Machine-learning estimates, not calculations

crystal; case; method; result
monoclinic HfO2; nearest-neighbor pair of a missing Hf atom and a Hf vacancy; ML-estimated HSE06; neutral complex dissociation energy 1.13 eV
4H-SiC; Cl substituting for Si immediately neighbouring the F_i defect; ML-predicted HSE06; stabilization energy of the pair in Cl_Si(0) + F_i(-1) → Cl_Si–F_i(-1) 1.18 eV
beta-Ga2O3; W on Ga's site next to interstitial O; ML-HSE06; binding energy for E_F pinned at mid-gap 1.14 eV
wurtzite GaN; S on N's site next to Zr on Ga's site; ML-HSE06; charge-neutral pair binding energy -0.73 eV